Calculated results with some random noise added

compound, symmetry, system, method, remark, result
h-boron nitride, P6_3/mmc, complex of an aluminum-on-boron substitution and an aluminum-on-boron substitution, approximate HSE06, Al_B–Al_B(0) has rearranged away from the named sites, (0/+) CTL above the VBM 0.58 eV
monoclinic hafnia, -, complex of a calcium-on-hafnium substitution and a scandium-on-hafnium substitution, approximate HSE06, the host may rearrange around Ca_Hf–Sc_Hf(0); the host may rearrange around Ca_Hf–Sc_Hf(-1), (−/0) CTL above the VBM 1.11 eV